Estimates from a network trained on simulations:

Calculations on the (102) facet of TaNi9Ge2 [P4/mmm, #123] with ML-r2SCAN yield a work function φ of 4.72 eV. Calculations on Ge6H6IRbO4S [P21/c, #14] with ML-HSE06 yield an estimated band gap Eg of 3.28 eV. With an ML model of a dielectric-dependent hybrid with spin–orbit coupling, we obtain for the Sr0.5Pb0.5Hf0.25Ti0.75O3–LaScO3 heterointerface on K0.5Ag0.5TaO3(001) (remark: this method failed a lab check) a CBO (LaScO3 − Sr0.5Pb0.5Hf0.25Ti0.75O3) of 2.68 eV. Calculations on Ti2Co6NiO12 [P212121, #19] with ML-r2SCAN yield a r2SCAN-BTE orientationally averaged lattice thermal conductivity at room temperature in the isotopically pure limit of 8.8 W m-1 K-1. Calculations on S vacancy in RaS [Fm-3m] with ML-DD-RSH-CAM (remark: further charges may be stable) yield a (+1/0) level relative to the valence band maximum of 3.52 eV. Calculations on MnCrSb2O8 [Cmmm] with ML-r2SCAN+U yield an estimated band gap Eg of 1.06 eV. With ML-HSE06, we obtain for the (130) facet of calcium pyrotantalate (Ca2Ta2O7) [Cmcm, #63] (from the bulk band edges) an IP of 6.61 eV. Calculations on LaCuGe3 [I4mm, #107] with ML-r2SCAN yield a K0 of 87 GPa. Calculations on RbICdAs [Amm2] with ML-r2SCAN yield an estimated band gap Eg of 1.05 eV. Calculations on the Ir(110)–1L-Bi2Te3 interface with ML-r2SCAN+rVV10 with HSE06 band edges (remark: this method failed a lab check) yield an electron injection barrier of -0.52 eV. Calculations on a neutral vacancy on the Mn sublattice in Ta3Mn3ZnCuN4 [C2, #5] (Mn-rich) with ML-r2SCAN yield a defect formation energy of 0.95 eV. Calculations on the (0001) facet of Ba3Sc8S12 [P-3m1, #164] with ML-r2SCAN+rVV10 yield a work function φ of 2.80 eV. Calculations on BaRh2Bi [C2/m, #12] with ML-r2SCAN yield a formation enthalpy of -0.44 eV/atom. Calculations on a single N ↔ Sn site swap in N2HfSn [Fm-3m, #225] (charge: 0) with ML-r2SCAN yield a defect formation energy E_form of a closely spaced antisite pair of 3.85 eV. With ML-r2SCAN+rVV10, we obtain for amorphous Hf84B16 oxide (remark: a learned potential made the glass) a formation energy E_f of -3.56 eV/atom. With ML-HSE06, we obtain for the (001) facet of Sm2GeO5 [P21/c, #14] (from the bulk band edges) (remark: 4f levels left out) an IP of 6.87 eV.